A fitted model's guesses for known or invented materials (not simulated directly):

Within ML-DFT (r2SCAN), a dilute Li impurity in β-calcium is found to have a heat of solution from its element of 0.44 eV.

Within ML-r2SCAN on a learned potential's paths, vacancy-mediated yttrium self-diffusion in Au3 Ga1 Ge4 Y2 [P-4m2, #115] (path: the easiest) is found to have a migration barrier of 2.31 eV.

Within an ML model of the study of adsorption in HSE06+D4 (starting from r2SCAN+rVV10's structures), the (210) surface of Li2InGaSe4 [I-4] is found to have an adsorption energy of H by HSE06+D4 of 0.37 eV.

Within ML-r2SCAN with HSE06's shift, amorphous Nb-Ti-Mg-O (cation ratio Nb:Ti:Mg = 49:31:20) (remark: a learned potential made the glass; this method failed a lab check) is found to have a predicted Tauc gap of 4.19 eV.

Within ML-r2SCAN+rVV10 with HSE06 band edges, P on S's site in Zn3SeS2 [Fdd2] (in the growth that favours it most) (remark: further charges may be stable) is found to have a formation energy with Fermi level in mid gap of 0.43 eV.

tetraphosphorus nonaoxide [Pnma, #62] was studied in ML-DFT (r2SCAN), where its predicted band gap equals 5.68 eV.

The (10-12) surface of Y2CTe [P63/mmc] was studied in ML-r2SCAN+rVV10, where its work function equals 2.81 eV.

LaAlTeO6 [P312] (temperature: 300) was studied in ML-DFT (r2SCAN), where its mean lattice thermal conductivity with one isotope of each element at 300 K by the Boltzmann equation in r2SCAN equals 8.6 W/(m K).

Within ML-DFT (r2SCAN), a single Ba ↔ Zn site swap in Ba2 N1 Zn1 [P2/m, #10] (charge: 0) is found to have an energy to exchange two nearby atoms of 2.30 eV.

Within an ML model of a dielectric-dependent hybrid with spin–orbit coupling, the BaHfxTi1−xO3 (x = 0.5)/LaAlO3 heterojunction on a (001) KTaO3 substrate (remark: this method failed a lab check) is found to have a hole barrier from the first layer into the second of -0.18 eV.

the SiGe(100)–Sc3FeC4 interface was studied in ML-DFT (r2SCAN), where its interface energy equals 0.23 J/m².

the HfSiO4/largely disordered PbTa interface, with 7 O/nm² at the interface was studied in ML-DFT (r2SCAN) (remark: a learned potential made the glass; this method failed a lab check), where its effective work function equals 4.62 eV.

single-layer MoSSe (Se side down) in contact with CoSi2(111) was studied in ML-r2SCAN+rVV10, where its unrelaxed work of separation equals 0.39 J/m².

Within ML-r2SCAN+rVV10 with HSE06 band edges, Fd-3m Ti2C(100) deposited on Pnma YF3(010) (remark: this method failed a lab check) is found to have an electron barrier of 2.79 eV.

Within ML-PBEsol with spin–orbit coupling, Cr3 Pt1 [P-6m2, #187] is found to have a resistivity at 300 K of 55 μΩ cm.

Co1 Cr1 Mn2 O6 [P1, #1] was studied in ML-r2SCAN+U, where its bulk modulus equals 202 GPa.

V_O in Al2 O12 Se4 Sr1 [P-1, #2] was studied in ML-r2SCAN with HSE06 band edges (remark: further charges may be stable), where its transition level above valence band (+1/0) equals 2.39 eV.

Within ML-hybrid DFT (HSE06), Al2 Ba3 La1 S9 Y1 [R3, #146] is found to have a predicted band gap of 3.69 eV.

Within ML-DFT (r2SCAN), HfFeRhIn [F-43m] is found to have a resistivity at 300 K of 32.3 μΩ cm.

Within ML-r2SCAN+rVV10, the BiOCl(001)/AgMg(110) interface (remark: this method failed a lab check) is found to have a work of separation of 0.38 J/m².

Ag1 Cs1 S2 Ta3 [Immm, #71] was studied in ML-DFT (r2SCAN), where its plasma frequency equals 2.76 eV.

Within ML-r2SCAN+U, the Ba2 Ni1 O6 U1(010) surface [P21/c, #14] (from the bulk band edges) is found to have an ionization potential of 5.83 eV.

N on O's site in Ba2Si3O8 [P21] was studied in an ML model of the study of a defect (r2SCAN, against HSE06's band edges) (remark: further charges may be stable), where its defect's formation energy in mid-gap, under the growth that favours it equals 1.52 eV.

Within ML-r2SCAN+rVV10, the F5 In1 Se1(011) surface [Pnma, #62] is found to have a surface energy of 0.28 J/m2.